Surrogate-model predictions

Within ML-estimated HSE06, the Al_B-Sr_B complex in cubic BN is found to have a binding energy (positive if they attract) (Al_B(0) + Sr_B(-1) → Al_B–Sr_B(-1)) of -0.16 eV.
A nearest-neighbor pair of Zn substituting for In and C on the In site in bixbyite In2O3 was studied in surrogate HSE06 (remark: shallow levels aren't counted), where its ε(+2/+1) above the valence band maximum equals 0.45 eV.
Within surrogate r2SCAN, the +2 state of interstitial Co atoms in GeO2 (rutile) is found to have a migration barrier of 0.51 eV.
Within surrogate HSE06, S at a C site next to S on the C site in 4H-SiC (remark: shallow levels aren't counted) is found to have a (+2/+1) level measured from the valence band maximum of 2.72 eV.
The nearest-neighbour configuration of Zr substituting for Al and Cu on the Al sublattice in alpha-Al2O3 (R-3c) was studied in ML-estimated HSE06, where its binding energy with the Fermi level at mid-gap equals 1.49 eV.
Within ML-HSE06, a vacancy of O next to interstitial Mn in anatase TiO2 (I41/amd) is found to have a binding energy at E_F = mid-gap of -0.26 eV.
The first-neighbour pair formed by Mg at a site normally held by La and one Na atom in place of a host La atom in A-La2O3 was studied in ML-HSE06 (remark: shallow levels aren't counted), where its position of the -1/-3 level above the VBM equals 1.42 eV.
Within ML-predicted HSE06, a single H interstitial with Cu at an interstitial site as its nearest neighbour in cubic diamond (C) is found to have a charge-conserving binding energy for Cu_i(+1) + H_i(+1) → Cu_i–H_i(+2) of -0.75 eV.
Within estimated HSE06, interstitial H immediately neighbouring Se occupying one O site in rutile SnO2 (P42/mnm) (remark: shallow levels aren't counted) is found to have a ε(+3/+1) − E_V of 0.67 eV.
The Al_Hf-Sr_Hf pair in polar orthorhombic HfO2 was studied in surrogate HSE06, where its binding energy for Al_Hf(-1) + Sr_Hf(-2) → Al_Hf–Sr_Hf(-3) equals 0.11 eV.
Within surrogate HSE06, Te on Si's site next to interstitial Fe in silicon (remark: shallow levels aren't counted) is found to have an energy of the +1/0 transition above the valence band top of 0.89 eV.
Within estimated HSE06, Ti occupying one Al site with W substituting for Al as its nearest neighbour in wurtzite AlN is found to have a fixed-charge binding energy for Ti_Al(0) + W_Al(0) → Ti_Al–W_Al(0) of 0.62 eV.
Within ML-predicted HSE06, Mo on Si's site next to W on Si's site in zircon (ZrSiO4) is found to have a binding energy (attraction positive) for Mo_Si(-1) + W_Si(0) → Mo_Si–W_Si(-1) of 0.68 eV.
The nearest-neighbour configuration of substitutional Ta on the Cu site and the Cl_O substitutional defect in cuprite (Cu2O) was studied in surrogate HSE06 (remark: shallow levels aren't counted), where its transition level above valence band (+1/0) equals 1.72 eV.
The La_Zn-Sn_Zn complex in wurtzite ZnO was studied in ML-estimated HSE06, where its complex binding energy with E_F at mid-gap equals -0.81 eV.
An interstitial Li atom paired with the Li_i defect at nearest-neighbour distance in wurtzite GaN (P63mc) was studied in ML-estimated HSE06, where its binding energy (positive if they attract) (between neutral defects) equals -0.29 eV.
C on O's site next to interstitial Cr in wurtzite BeO was studied in surrogate HSE06, where its reaction energy gain for C_O(0) + Cr_i(+2) → C_O–Cr_i(+2) equals 3.13 eV.
Ca replacing a Zr atom paired with Li at a Zr site in monoclinic ZrO2 (P21/c) was studied in estimated HSE06, where its reaction energy gain for Ca_Zr(0) + Li_Zr(0) → Ca_Zr–Li_Zr(0) equals 1.22 eV.
The -1 state of interstitial P in Ga2O3 (β-phase) was studied in surrogate r2SCAN, where its migration energy equals 1.09 eV.
Within estimated HSE06, the 1NN complex of Cd occupying one Si site with F at a site normally held by O in HfSiO4 (I41/amd) is found to have a neutral-state association energy of 6.42 eV.
Within ML-predicted HSE06, Sr on Hf's site next to a vacancy of Zr in Hf0.5Zr0.5O2 in hafnia's polar orthorhombic form, with Hf and Zr in alternate (001) planes is found to have a complex binding energy with E_F at the conduction band's bottom of -0.68 eV.
Within ML-estimated HSE06, the Se_As-F_i complex in CuAu-I ordered InGaAs2 (an ordered alloy) is found to have a neutral binding energy of 1 eV.
Within surrogate HSE06, Be on Si's site next to Zr on Si's site in α-quartz SiO2 (remark: shallow levels aren't counted) is found to have a 0/-1 ionization level above the VBM of 2.66 eV.
Within ML-estimated HSE06, the Cd_Ti-Si_Ti pair in tetragonal SrTiO3 (remark: shallow levels aren't counted) is found to have a position of the 0/-2 level above the VBM of 0.86 eV.